Surrogate-model predictions

We ran ML-estimated r²SCAN+rVV10 on Pm-3m ThRh3(110) grown on P6_3/mmc Ru(10-10) and found that its work per unit area to separate the interface into two free surfaces is 4.63 J/m2. When Re(0001) in contact with ZrO2(110) (polar orthorhombic hafnia structure) is calculated with ML-estimated r²SCAN+rVV10 (remark: this method failed a lab check: a work of adhesion's change between two substrates), the reversible work per unit area to separate the interface into two free surfaces is 1.89 J/m2. We ran ML-estimated r²SCAN+rVV10 on Pm-3m K3AuO(100) on Pcca BiGaO3(001) and found that its work per unit area to separate the interface into two free surfaces is 0.79 J/m2. We ran ML-estimated r²SCAN+rVV10 on I4/mmm SrO2(001) grown on P-3m1 CaMg2N2(10-11) and found that its work per unit area to separate the interface into two free surfaces is 0.87 J/m2. We ran ML-estimated r²SCAN+rVV10 on Im-3m Ta(111) grown on I4/mcm Ni2B(110) and found that its work per unit area to separate the interface into two free surfaces is 5 J/m2. When P6/mmm VB2(10-11) grown on Pm-3m LaSn3(111) is calculated with ML-estimated r²SCAN+rVV10, the work per unit area to separate the interface into two free surfaces is 1.82 J/m2. When Fm-3m Al(111) grown on Cmc2_1 K2Se3(110) is calculated with ML-estimated r²SCAN+rVV10 (remark: this method failed a lab check: work of separation), the work per unit area to separate the interface into two free surfaces is 0.94 J/m2. We ran ML-estimated r²SCAN+rVV10 on I4/mmm Li2CN2(100) grown on P4_2/nmc ZrO2(001) and found that its work per unit area to separate the interface into two free surfaces is 1.05 J/m2. We ran ML-estimated r²SCAN+rVV10 on Pm-3m NdHg(110) grown on P6_3/mmc MnAs(10-10) and found that its work per unit area to separate the interface into two free surfaces is 1.76 J/m2. When R-3m Y2C(0001) grown on F-43m ErNiSb(110) is calculated with ML-estimated r²SCAN+rVV10 (remark: this method failed a lab check: work of separation), the work per unit area to separate the interface into two free surfaces is 2.19 J/m2. When P2_1/m Ta2Se3(10-1) grown on I4_1/a AgTcO4(101) is calculated with ML-estimated r²SCAN+rVV10 (remark: this method failed a lab check: work of separation), the work per unit area to separate the interface into two free surfaces is 0.64 J/m2. We ran ML-estimated r²SCAN+rVV10 on Cmcm LaRh(010) grown on P6/mmm MgB2(10-11) and found that its work per unit area to separate the interface into two free surfaces is 1.91 J/m2.